Estimates for ideal, clean interfaces

## P21/m ZrTe3(001) on Fm-3m ScS(100)
estimated r²SCAN+rVV10 results
work of separation: 0.78 J/m²

## ScB12(110) (Fm-3m) on an In2O3(110) (Ia-3) substrate
estimated r²SCAN+rVV10 results
remark: this method failed a lab check: work of separation
work of separation: 3.17 J/m²

## Zr5Ge3(0001) (P63/mcm) on a SnSe(100) (Pnma) substrate
estimated r²SCAN+rVV10 results
remark: this method failed a lab check: work of separation
work of separation: 2.16 J/m²

## Co2Si(101) (Pnma) on an Ag(100) (Fm-3m) substrate
estimated r²SCAN+rVV10 results
work of separation: 2.62 J/m²

## Nb4AlC3(0001) (P63/mmc) on a TiW(100) (Fd-3m) [bcc (100)] substrate
estimated r²SCAN+rVV10 results
work of separation: 3.98 J/m²

## LaSe(100) (Fm-3m) on a W(100) (Pm-3n) substrate
estimated r²SCAN+rVV10 results
work of separation: 2.25 J/m²

## P4132 Nb3Al2C(110) on P-3m1 NiTe2(0001)
estimated r²SCAN+rVV10 results
work of separation: 1.83 J/m²

## CaAg(010) (Cmcm) on a Sr3P2O8(0001) (R-3m) substrate
estimated r²SCAN+rVV10 results
remark: this method failed a lab check: work of separation
work of separation: 0.89 J/m²

## ZnSiAs2(100) (I-42d) on a KMgF3(100) (Pm-3m) substrate
estimated r²SCAN+rVV10 results
work of separation: 0.25 J/m²

## Pd(111)–MoB(110) interface
estimated r²SCAN+rVV10 results
remark: this method has passed no lab check, and failed one on pairs that react
work of separation: 4 J/m²

## YSi(010) (Cmcm) on a Cu(111) (Fm-3m) substrate
estimated r²SCAN+rVV10 results
work of separation: 2.39 J/m²

## ScAl3(100) (Pm-3m) on a HfRu(100) (Pm-3m) substrate
estimated r²SCAN+rVV10 results
work of separation: 4.78 J/m²

## TaGe2(10-11) (P6222) on a TiAl(101) (P4/mmm) substrate
estimated r²SCAN+rVV10 results
work of separation: 3.1 J/m²

## Au(111) (Fm-3m) on a CuI(110) (F-43m) substrate
estimated r²SCAN+rVV10 results
remark: this method failed a lab check: work of separation
work of separation: 0.73 J/m²

## Au(001)–ZnF2(100) interface
estimated r²SCAN+rVV10 results
remark: this method has passed no lab check, and failed one on pairs that react
work of separation: 0.42 J/m²

## Fm-3m HoS(100) on Pmmn CuTe(001)
estimated r²SCAN+rVV10 results
work of separation: 0.88 J/m²

## Nb2Se(001) (C2/m) on a SrZrN2(10-14) (R-3m) substrate
estimated r²SCAN+rVV10 results
remark: this method failed a lab check: work of separation
work of separation: 1.44 J/m²

## BaNiF6(11-20) (R-3m) on a Sr3Ti2O7(001) (I4/mmm) substrate
estimated r²SCAN+rVV10 results
work of separation: 0.92 J/m²

## C2/m TaSb2(001) on P63/mmc Co(0001)
estimated r²SCAN+rVV10 results
work of separation: 3.74 J/m²

## Sb(0001) (R-3m) on an IrO2(101) (P42/mnm) substrate
estimated r²SCAN+rVV10 results
work of separation: 1.04 J/m²

## Re(0001)–TiO2-terminated BaTiO3(001) interface
estimated r²SCAN+rVV10 results
remark: this method failed a lab check: a work of adhesion's change between two substrates
work of separation: 2.15 J/m²

## Zn(0001) (P63/mmc) on a Zr2Si(101) (I4/mcm) substrate
estimated r²SCAN+rVV10 results
work of separation: 2.69 J/m²

## CeO2(111) (Fm-3m) on an As2Te3(100) (C2/m) substrate
estimated r²SCAN+rVV10 results
work of separation: 0.25 J/m²

## K2PdCl4(001) (P4/mmm) on a CaO2(001) (I4/mmm) substrate
estimated r²SCAN+rVV10 results
work of separation: 0.21 J/m²